Neural-network predictions for possibly hypothetical materials (not simulated directly).

In₀.₅₆₂₅Ga₀.₄₃₇₅As/In₀.₁₈₇₅Ga₀.₈₁₂₅As₀.₃₇₅Sb₀.₆₂₅ heterostructure grown on Ge(110)
functional: ML-HSE06+SOC
remark: this method failed a lab check
hole barrier from the first layer into the second: -0.64 eV

In₀.₆₈₇₅Al₀.₃₁₂₅P₀.₆₂₅Sb₀.₃₇₅/InP heterostructure grown on InAs(110)
functional: ML-HSE06+SOC
remark: this method failed a lab check
hole barrier from the first layer into the second: 0.39 eV

Al₀.₀₆₂₅Ga₀.₉₃₇₅As₀.₅₆₂₅Sb₀.₄₃₇₅/Al₀.₁₂₅Ga₀.₈₇₅Sb heterostructure grown on In₀.₂₅Ga₀.₇₅As(001)
functional: ML-HSE06+SOC
remark: this method failed a lab check
hole barrier from the first layer into the second: -0.51 eV

Zn₀.₁₈₇₅Cd₀.₁₂₅Mg₀.₆₈₇₅S/Al₀.₆₈₇₅Ga₀.₃₁₂₅As heterostructure grown on Zn₀.₃₁₂₅Mg₀.₆₈₇₅Se(001)
functional: ML-HSE06+SOC
remark: this method failed a lab check
hole barrier from the first layer into the second: -1.82 eV

In0.0625Al0.625Ga0.3125N/In0.0625Al0.0625Ga0.875N on AlN(10−10)
functional: ML-HSE06+SOC
remark: this method failed a lab check
hole barrier from the first layer into the second: -0.49 eV

In₀.₂₅Ga₀.₇₅As₀.₃₁₂₅Sb₀.₆₈₇₅/In₀.₃₁₂₅Al₀.₃₇₅Ga₀.₃₁₂₅As₀.₆₈₇₅Sb₀.₃₁₂₅ heterostructure grown on InP(001)
functional: ML-HSE06+SOC
remark: this method failed a lab check
hole barrier from the first layer into the second: 0.52 eV

In₀.₃₇₅Al₀.₆₂₅N/ZnO heterostructure grown on GaN(0001)
functional: ML-HSE06+SOC
remark: this method failed a lab check
hole barrier from the first layer into the second: -0.03 eV

Hg₀.₅₆₂₅Cd₀.₄₃₇₅S₀.₇₅Se₀.₂₅/In₀.₅₆₂₅Al₀.₄₃₇₅P heterostructure grown on In₀.₄₃₇₅Ga₀.₅₆₂₅As(001)
functional: ML-HSE06+SOC
remark: this method failed a lab check
hole barrier from the first layer into the second: -0.14 eV

In₀.₆₈₇₅Ga₀.₃₁₂₅As/In₀.₅₆₂₅Al₀.₁₈₇₅Ga₀.₂₅As heterostructure grown on GaSb(001)
functional: ML-HSE06+SOC
remark: this method failed a lab check
hole barrier from the first layer into the second: 0.06 eV

Mg₀.₂₅Zn₀.₇₅O/GaN heterostructure grown on GaN(101̄0)
functional: ML-HSE06+SOC
remark: this method failed a lab check
hole barrier from the first layer into the second: -0.16 eV

In₀.₃₁₂₅Al₀.₆₈₇₅As₀.₀₆₂₅P₀.₉₃₇₅/AlAs₀.₆₈₇₅P₀.₃₁₂₅ heterostructure grown on GaAs(001)
functional: ML-HSE06+SOC
remark: this method failed a lab check
hole barrier from the first layer into the second: -0.12 eV

Al₀.₁₈₇₅Ga₀.₈₁₂₅N/In₀.₀₆₂₅Al₀.₉₃₇₅N heterostructure grown on Al₀.₆₂₅Ga₀.₃₇₅N(0001)
functional: ML-HSE06+SOC
remark: this method failed a lab check
hole barrier from the first layer into the second: 0.51 eV

CdSe/GaSb heterostructure grown on CdTe(001)
functional: ML-HSE06+SOC
remark: this method failed a lab check
hole barrier from the first layer into the second: -1.26 eV

In₀.₃₁₂₅Ga₀.₆₈₇₅As/In₀.₁₈₇₅Al₀.₆₈₇₅Ga₀.₁₂₅As₀.₃₇₅Sb₀.₆₂₅ heterostructure grown on AlAs₀.₄₃₇₅Sb₀.₅₆₂₅(001)
functional: ML-HSE06+SOC
remark: this method failed a lab check
hole barrier from the first layer into the second: -0.12 eV

Si₀.₆₈₇₅Ge₀.₃₁₂₅/Si₀.₆₂₅Ge₀.₃₇₅ heterostructure grown on Si₀.₁₈₇₅Ge₀.₈₁₂₅(001)
functional: ML-HSE06+SOC
remark: this method failed a lab check
hole barrier from the first layer into the second: -0.03 eV

Al0.5625Ga0.4375As/Ge on GaAs(001)
functional: ML-HSE06+SOC
remark: this method failed a lab check
hole barrier from the first layer into the second: -0.94 eV

GaP0.25Sb0.75/InAs on InP(001)
functional: ML-HSE06+SOC
remark: this method failed a lab check
hole barrier from the first layer into the second: 0.38 eV

In0.3125Ga0.6875As/In0.5Al0.375Ga0.125As on In0.9125Al0.0875As(001)
functional: ML-HSE06+SOC
remark: this method failed a lab check
hole barrier from the first layer into the second: 0.28 eV

Al₀.₅₆₂₅Ga₀.₄₃₇₅Sb/InAs₀.₅₆₂₅Sb₀.₄₃₇₅ heterostructure grown on InP(001)
functional: ML-HSE06+SOC
remark: this method failed a lab check
hole barrier from the first layer into the second: -0.03 eV

GaAs/In₀.₆₂₅Ga₀.₃₇₅As heterostructure grown on InP(001)
functional: ML-HSE06+SOC
remark: this method failed a lab check
hole barrier from the first layer into the second: 0.13 eV

Al₀.₇₅Ga₀.₂₅As₀.₅P₀.₅/Si₀.₁₂₅Ge₀.₈₇₅ heterostructure grown on Ge₀.₉Sn₀.₁(110)
functional: ML-HSE06+SOC
remark: this method failed a lab check
hole barrier from the first layer into the second: -1.16 eV

ZnS₀.₉₃₇₅Te₀.₀₆₂₅/ZnS₀.₃₇₅Se₀.₆₂₅ heterostructure grown on Ge(110)
functional: ML-HSE06+SOC
remark: this method failed a lab check
hole barrier from the first layer into the second: -0.02 eV

In₀.₁₂₅Al₀.₁₈₇₅Ga₀.₆₈₇₅N/In₀.₁₈₇₅Al₀.₅Ga₀.₃₁₂₅N heterostructure grown on GaN(101̄0)
functional: ML-HSE06+SOC
remark: this method failed a lab check
hole barrier from the first layer into the second: 0.12 eV

In₀.₁₈₇₅Ga₀.₈₁₂₅P/InP₀.₄₃₇₅Sb₀.₅₆₂₅ heterostructure grown on GaSb(001)
functional: ML-HSE06+SOC
remark: this method failed a lab check
hole barrier from the first layer into the second: -0.31 eV

In₀.₃₁₂₅Al₀.₆₈₇₅As₀.₃₁₂₅P₀.₆₈₇₅/Si₀.₁₂₅Ge₀.₈₇₅ heterostructure grown on GaAs(001)
functional: ML-HSE06+SOC
remark: this method failed a lab check
hole barrier from the first layer into the second: -1.15 eV

Al0.375Ga0.625Sb/In0.375Ga0.625Sb on InAs0.9375Sb0.0625(001)
functional: ML-HSE06+SOC
remark: this method failed a lab check
hole barrier from the first layer into the second: -0.29 eV

Hg₀.₃₇₅Zn₀.₆₂₅Te/AlAs₀.₃₁₂₅Sb₀.₆₈₇₅ heterostructure grown on CdTe(001)
functional: ML-HSE06+SOC
remark: this method failed a lab check
hole barrier from the first layer into the second: -0.09 eV

AlAs/Zn₀.₄₃₇₅Cd₀.₃₁₂₅Mg₀.₂₅Se heterostructure grown on InP(001)
functional: ML-HSE06+SOC
remark: this method failed a lab check
hole barrier from the first layer into the second: 0.76 eV

Zn₀.₃₇₅Cd₀.₆₂₅Se/In₀.₅Ga₀.₅As₀.₉₃₇₅P₀.₀₆₂₅ heterostructure grown on InP(001)
functional: ML-HSE06+SOC
remark: this method failed a lab check
hole barrier from the first layer into the second: -0.78 eV

Mg₀.₁₂₅Zn₀.₈₇₅O/In₀.₁₂₅Al₀.₅₆₂₅Ga₀.₃₁₂₅N heterostructure grown on ZnO(101̄0)
functional: ML-HSE06+SOC
remark: this method failed a lab check
hole barrier from the first layer into the second: 0.15 eV

Si/InAs₀.₃₁₂₅P₀.₆₈₇₅ heterostructure grown on Al₀.₄₃₇₅Ga₀.₅₆₂₅P(001)
functional: ML-HSE06+SOC
remark: this method failed a lab check
hole barrier from the first layer into the second: -0.40 eV

In₀.₂₅Al₀.₇₅As₀.₃₁₂₅P₀.₆₈₇₅/In₀.₂₅Ga₀.₇₅As₀.₈₁₂₅P₀.₁₈₇₅ heterostructure grown on InP(110)
functional: ML-HSE06+SOC
remark: this method failed a lab check
hole barrier from the first layer into the second: -0.51 eV